Neural-network predictions (not first-principles results).

Q: What does ML-r2SCAN meta-GGA give for CaBi₂ScO₆ in R3, #146?
A: The longitudinal sound speed is 5.0 km/s.

Task: estimate the ML-r2SCAN meta-GGA result for Pd₆InGe in P4/mmm, #123.
Answer: longitudinal sound speed 4.5 km/s

Q: What does ML-r2SCAN meta-GGA give for Ca₁₈LaHfIn₅Ga₆ in P4/mmm, #123?
A: The longitudinal sound speed is 4.2 km/s.

Task: estimate the ML-r2SCAN meta-GGA result for ScCr₂Ag₆Pd₁₂S₈ in I-42d, #122.
Answer: longitudinal sound speed 4.3 km/s

Q: What does ML-r2SCAN meta-GGA give for NbRu₃Zr in Pm-3m, #221?
A: The longitudinal sound speed is 6.2 km/s.

Task: estimate the ML-r2SCAN+rVV10 result for Ti2CTe2 in P-3m1.
Answer: longitudinal sound speed 3.8 km/s

Q: What does ML-r2SCAN meta-GGA give for PdMg₂Se₄ in Fd-3m, #227?
A: The longitudinal sound speed is 4.2 km/s.

Task: estimate the ML-r2SCAN meta-GGA result for Nb₃Al₃B₄Ir₂Pd₂ in I-4m2, #119.
Answer: longitudinal sound speed 6.5 km/s

Q: What does ML-r2SCAN meta-GGA give for Zr₈CSe₄S₃ in R-3m, #166?
A: The longitudinal sound speed is 5.8 km/s.

Task: estimate the ML-r2SCAN+rVV10 result for Dy₂Se₂S in Immm, #71.
Answer: longitudinal sound speed 4.0 km/s

Task: estimate the ML-r2SCAN meta-GGA result for AgCoPtS₄ in Imma, #74.
Answer: longitudinal sound speed 5.0 km/s

Q: What does ML-r2SCAN meta-GGA give for Y₂GaSi₃ in Imm2, #44?
A: The longitudinal sound speed is 5.6 km/s.

Q: What does ML-r2SCAN meta-GGA give for Ca₅Ga₄ in C2/m, #12?
A: The longitudinal sound speed is 4.4 km/s.

Q: What does ML-r2SCAN meta-GGA give for Cd2H3Cl in P-31m?
A: The longitudinal sound speed is 3.3 km/s.

Task: estimate the ML-r2SCAN meta-GGA result for La₂Li₆GaGe in R-3m, #166.
Answer: longitudinal sound speed 4.1 km/s

Task: estimate the ML-r2SCAN meta-GGA result for La₃RhNb₅ in P-62m, #189.
Answer: longitudinal sound speed 3.9 km/s

Task: estimate the ML-r2SCAN meta-GGA result for SrRuWO₆ in P312, #149.
Answer: longitudinal sound speed 5.1 km/s

Task: estimate the ML-r2SCAN+rVV10 result for Ca5PbBr12 in C2/m.
Answer: longitudinal sound speed 2.7 km/s

Task: estimate the ML-r2SCAN meta-GGA result for Rh5VIr6 in Immm.
Answer: longitudinal sound speed 5.8 km/s

Task: estimate the ML-r2SCAN meta-GGA result for NbMo2NiP4 in P-3m1.
Answer: longitudinal sound speed 7.2 km/s

Q: What does ML-r2SCAN meta-GGA give for Mg₆Zr₄Mn₂BRh in P2₁/m, #11?
A: The longitudinal sound speed is 5.2 km/s.

Q: What does ML-r2SCAN meta-GGA give for Mn2ZnCu in I-4m2?
A: The longitudinal sound speed is 4.9 km/s.

Q: What does ML-r2SCAN meta-GGA give for Sc₃AlC₂ in P6₃/mmc, #194?
A: The longitudinal sound speed is 7.9 km/s.

Task: estimate the ML-r2SCAN meta-GGA result for W₂RhIr₅ in Amm2, #38.
Answer: longitudinal sound speed 5.6 km/s

Task: estimate the ML-r2SCAN meta-GGA result for ZrZn3In3As2 in P4/mmm.
Answer: longitudinal sound speed 3.6 km/s

Task: estimate the ML-r2SCAN meta-GGA result for Sr2Rh3Ga5 in Ibam.
Answer: longitudinal sound speed 4.4 km/s

Q: What does ML-r2SCAN meta-GGA give for BaNbCu4P4 in C2?
A: The longitudinal sound speed is 4.7 km/s.

Q: What does ML-r2SCAN+rVV10 give for La3CoBi in I4/mcm?
A: The longitudinal sound speed is 3.2 km/s.

Task: estimate the ML-r2SCAN meta-GGA result for Ag2BiInTe4 in Pmn21.
Answer: longitudinal sound speed 2.7 km/s

Q: What does ML-r2SCAN+U give for BaYCuCoO₅ in P4mm, #99?
A: The longitudinal sound speed is 5.8 km/s.

Task: estimate the ML-r2SCAN meta-GGA result for Y₂₁MgCu₇Rh₁₄ in P2₁/m, #11.
Answer: longitudinal sound speed 4.4 km/s

Task: estimate the ML-r2SCAN meta-GGA result for Ba3La2YMg5Ir4 in P1.
Answer: longitudinal sound speed 3.2 km/s